Machine-learning estimates, not calculations

Formula & Functional & Remark & W$_{sep}$ [J/m^2] \\
\hline
1T'-MoTe$_{2}$(001) with a ZrSi(001) overlayer & estimated r2SCAN+rVV10 & - & 0.98 \\
LuPd(111) with a SrPd$_{2}$(111) overlayer & estimated r2SCAN+rVV10 & - & 2.43 \\
LaRh$_{2}$(111) with a LaTe(100) overlayer & estimated r2SCAN+rVV10 & - & 1.95 \\
LaSn$_{3}$(111) with a ScNi$_{2}$(100) overlayer & estimated r2SCAN+rVV10 & - & 2.48 \\
Fd-3m YPt2(111) on Pnma SrCaSn(100) & estimated r2SCAN+rVV10 & this method failed a lab check: work of separation & 1.85 \\
Rh(111) with a V$_{3}$Sb(110) overlayer & estimated r2SCAN+rVV10 & - & 6.03 \\
TiH$_{2}$(112) with an Ir(110) overlayer & estimated r2SCAN+rVV10 & - & 3.96 \\
P3121 IrGe4(0001) on R-3m Sb(0001) & estimated r2SCAN+rVV10 & - & 0.9 \\
RbTmS$_{2}$(0001) with a BaS$_{3}$(001) overlayer & estimated r2SCAN+rVV10 & - & 0.34 \\
ZrSe$_{2}$(0001) with a Si$_{2}$N$_{2}$O(010) overlayer & estimated r2SCAN+rVV10 & - & 0.33 \\
PbSe(111) with a TiSi$_{2}$(021) (Cmcm) overlayer & estimated r2SCAN+rVV10 & this method failed a lab check: work of separation & 0.73 \\
CaAg(010) with a NbB(001) overlayer & estimated r2SCAN+rVV10 & - & 1.93 \\
TbZn(111) with a TaB(001) overlayer & estimated r2SCAN+rVV10 & - & 3.36 \\
ZnAl$_{2}$O$_{4}$(111) with a CaGa$_{2}$As$_{2}$(10-14) overlayer & estimated r2SCAN+rVV10 & - & 2.05 \\
TlAgTe(100) with a rhombohedral Al$_{2}$O$_{3}$(01-12) overlayer & estimated r2SCAN+rVV10 & - & 0.53 \\
B$_{6}$O(0001) with a Mg(10-10) overlayer & estimated r2SCAN+rVV10 & this method failed a lab check: work of separation & 2.4 \\
P63/m Nb3S4(11-20) on Pnnm RuSb2(010) & estimated r2SCAN+rVV10 & this method failed a lab check: work of separation & 0.86 \\
BaSe(100) with a Li$_{3}$Sb(100) overlayer & estimated r2SCAN+rVV10 & - & 0.83 \\
Cmcm YSi(001) on P6/mmm ScB2(10-11) & estimated r2SCAN+rVV10 & - & 2.07 \\
P4/nmm LaCuOSe(101) on P-3m1 AgScSe2(0001) & estimated r2SCAN+rVV10 & - & 1.34 \\
CuSe$_{2}$(001) with a CuAu(110) overlayer & estimated r2SCAN+rVV10 & - & 1.5 \\
Pd$_{5}$B$_{2}$(100) with a Rh(111) overlayer & estimated r2SCAN+rVV10 & - & 3.92 \\
BaF$_{2}$(111) with a Bi$_{2}$Se$_{3}$(0001) overlayer & estimated r2SCAN+rVV10 & - & 0.34 \\
Nb$_{3}$Sn(100) with a HfB$_{12}$(100) overlayer & estimated r2SCAN+rVV10 & - & 5.02 \\
Pt$_{2}$Si$_{3}$(10-10) with a Sc$_{5}$Si$_{3}$(10-10) overlayer & estimated r2SCAN+rVV10 & - & 3.1 \\
ThSe(100) with a ZrB$_{12}$(100) overlayer & estimated r2SCAN+rVV10 & - & 2.52 \\
Cu(111) with a TaRu(101) overlayer & estimated r2SCAN+rVV10 & - & 3.99 \\
TlAsS$_{2}$(001) with an Au(111) overlayer & estimated r2SCAN+rVV10 & this method failed a lab check: work of separation & 0.67 \\
Pbcn Mo2C(101) on I4/mmm Ba2PbO4(112) & estimated r2SCAN+rVV10 & this method failed a lab check: work of separation & 3.34 \\
Cd(0001) with a Ti$_{5}$Te$_{4}$(100) overlayer & estimated r2SCAN+rVV10 & - & 0.41 \\
I-4 Zr3Te(110) on P42/mnm SnO2(100) & estimated r2SCAN+rVV10 & this method failed a lab check: work of separation & 5.35 \\
Ca$_{3}$BiN(100) with a SiO$_{2}$(001) (P4$_{1}$2$_{1}$2) overlayer & estimated r2SCAN+rVV10 & - & 3.23 \\